Mn6Ga6CoRu15 (space group No. 160), (0001) face / ML-r²SCAN / work function: 4.62 eV